These calculated values have been blurred a little, so none is exact.

Q: What is the approximate r2SCAN metastable ε(3-/2-) − Ev for an O–O defect pair (O_i–O_i) in monoclinic zirconium dioxide? A: about 2.6 eV.
The approximate HSE06 functional places the pairing energy (energy cost of separating the pair) for neutral pair from neutral constituents for Zr on Hf's site next to interstitial Cu in monoclinic HfO2 (P21/c) at about -0.16 eV.
Next is migration of the Ta_Al–Va_Al pair in aluminum (Al), where approximate r2SCAN puts the solute-vacancy binding energy (positive = attractive) at 0.1 eV.
Checked the approximate HSE06 Ec − ε(2-/-) for a vacancy–O defect pair (Va_Ga–O_N) in gallium nitride (GaN) and got 1.5 eV.
In approximate HSE06, the ε(2-/-) − Ev associated with Al on Zr's site next to Si on Hf's site in HfZrO4 (Pc, an ordered alloy) (remark: some electrons of Al_Zr–Si_Hf(-2) may be the host's own) is about 4.7 eV.
The approximate HSE06 functional places the Ec − ε(+/2+) for a S–C defect pair (S_N–C_Ga) in gallium nitride (GaN) at about 0.96 eV.
For the lowest energy found relative to the nearest-neighbour configuration for defects 3.62 Å apart in charge state +2 of Ge on Si's site next to S on C's site in 4H-SiC (P63mc), approximate r2SCAN yields -0.04 eV.
For a system consisting of substitutional B on the Al, Ga or In site at the In0.5Al0.5P/In0.5Ga0.5P(001) heterointerface (1.55·10¹⁴ at./cm²), the approximate r2SCAN band offset shift (In0.5Al0.5P − In0.5Ga0.5P) is 0.02 eV.
Evaluating the ε(0/+) − Ev for a substitutional Te impurity in silicon (Si) with approximate HSE06 gives 0.9 eV.
Modelling a H–Be defect pair (H_i–Be_C) in diamond (carbon) with approximate HSE06, one finds that the pairing energy (energy cost of separating the pair) for neutral pair from neutral constituents is about 3.8 eV.
The approximate PBE0 number for the ε(0/+) − Ev of a vacancy–Ti defect pair (Va_N–Ti_Si) in beta-silicon nitride (#176) is about 2.21 eV.
With exchange and correlation described by approximate r2SCAN, the upper bound on the 3D migration barrier for migration of the N_O–Va_O pair in zircon-type hafnium silicate (q = -1) (remark: At the highest saddle the closed shell isn't the lowest electronic state) is 4.71 eV.
The valence band discontinuity ΔEv (positive if higher in the bottom layer) obtained with approximate r2SCAN+rVV10 with HSE06 band edges for the scandium oxybromide/WSi2N4 vdW heterojunction (remark: this method failed a lab check: barrier for holes) is 2.76 eV.
Within approximate r2SCAN (VASP, relaxed), the electron SBH shift for the Se dopant occupying Si site 1 in layer 3 of an amorphous Ti0.33(Si,Ge)0.67 contact to Si0.5Ge0.5 (3 Ge and 1 Si nearest neighbors, sample 4) comes to -0.6 eV.
Turning to the hafnium triselenide/phosphorene vdW heterojunction (remark: this method failed a lab check: barrier for holes), the approximate r2SCAN+rVV10 with HSE06 band edges valence band discontinuity ΔEv (positive if higher in the bottom layer) amounts to about 0.24 eV.
Turning to Au on Si's site next to interstitial vanadium (V, which isn't a vacancy) in diamond cubic Si (Fd-3m), the approximate HSE06 Ec − ε(0/+) amounts to about 0.97 eV.
For the valence band discontinuity ΔEv (positive if higher in the first layer) of the In0.875Al0.0625Ga0.0625Sb/indium antimonide heterojunction, coherently strained to (001)-oriented InSb, approximate HSE06 with spin–orbit coupling yields 0.06 eV.
Note that the approximate HSE06 Ec − ε(-/0) for a Zr–Zn defect pair (Zr_Al–Zn_Al) in α-aluminum oxide (#167) is 1.24 eV.
